Output of a DFT surrogate for real and hypothetical materials

[ML-r²SCAN+rVV10] Sc(0001) deposited on TiC(001) (remark: this method failed a lab check): work of separation = 3.25 J/m²
[ML-r²SCAN+rVV10] Ir(111) deposited on Al-terminated Ti3AlC2(0001) (remark: this method failed a lab check): work of separation = 4.81 J/m²
[ML-r²SCAN+rVV10] CuAu(101) on TaN-ended TaN(11−21) (ε-TaN structure) (remark: this method failed a lab check): work of separation = 2.49 J/m²
[ML-r²SCAN+rVV10] Cd(0001) on Ca-ended CaZrO3(010) (orthorhombic perovskite structure) (remark: this method failed a lab check): work of separation = 0.68 J/m²
[ML-r²SCAN+rVV10] Sb(0001) deposited on ZnAl2O4(001) (remark: this method failed a lab check): work of separation = 0.36 J/m²
[ML-r²SCAN+rVV10] Co(0001) on CaWO4(001) (scheelite structure) (remark: this method failed a lab check): work of separation = 0.76 J/m²
[ML-r²SCAN+rVV10] Pd(111) deposited on N-terminated ε-TaN-structured TaN(11−21) (remark: this method failed a lab check): work of separation = 3.15 J/m²
[ML-r²SCAN+rVV10] Re(0001) deposited on SrO(110) (remark: this method failed a lab check): work of separation = 1.50 J/m²
[ML-r²SCAN+rVV10] Pd(111) deposited on ZrN(110) (remark: this method failed a lab check): work of separation = 3.86 J/m²
[ML-r²SCAN+rVV10] Cr(110) deposited on MoN(10−11) (remark: this method failed a lab check): work of separation = 4.09 J/m²
[ML-r²SCAN+rVV10] TiAl(101) on WO2(111) (tugarinovite structure) (remark: this method failed a lab check): work of separation = 2.49 J/m²
[ML-r²SCAN+rVV10] Ru(0001) deposited on AlF3(11−20) (remark: this method failed a lab check): work of separation = 0.40 J/m²
[ML-r²SCAN+rVV10] Ru(0001) deposited on Ti-terminated Ti5Si3(0001) (remark: this method failed a lab check): work of separation = 4.52 J/m²
[ML-r²SCAN+rVV10] TiN(001) on HfO2(101) (tetragonal zirconia structure) (remark: this method failed a lab check): work of separation = 1.44 J/m²
[ML-r²SCAN+rVV10] Pt3Sn(111) deposited on Nb2C(01−12) (remark: this method failed a lab check): work of separation = 3.88 J/m²
[ML-r²SCAN+rVV10] Pb(111) deposited on KBr(110) (remark: this method failed a lab check): work of separation = 0.26 J/m²
[ML-r²SCAN+rVV10] AgMg(110) deposited on N-terminated Ta2N(11−21) (remark: this method failed a lab check): work of separation = 1.72 J/m²
[ML-r²SCAN+rVV10] Pb(111) on BP(110) (zinc blende structure) (remark: this method failed a lab check): work of separation = 0.97 J/m²
[ML-r²SCAN+rVV10] Ga(010) deposited on LiAlO2(100) (remark: this method failed a lab check): work of separation = 0.32 J/m²
[ML-r²SCAN+rVV10] Sc(0001) deposited on K-terminated KMgF3(001) (remark: this method failed a lab check): work of separation = 0.49 J/m²
[ML-r²SCAN+rVV10] Rh(001) on TiB(210) (FeB structure) (remark: this method failed a lab check): work of separation = 5.47 J/m²
[ML-r²SCAN+rVV10] Ir(111) deposited on MoC(10−10) (remark: this method failed a lab check): work of separation = 5.09 J/m²
[ML-r²SCAN+rVV10] Pb(001) deposited on MoSi2(101) (remark: this method failed a lab check): work of separation = 1.41 J/m²
[ML-r²SCAN+rVV10] Ru(0001) deposited on Pd2Si(0001) (remark: this method failed a lab check): work of separation = 3.68 J/m²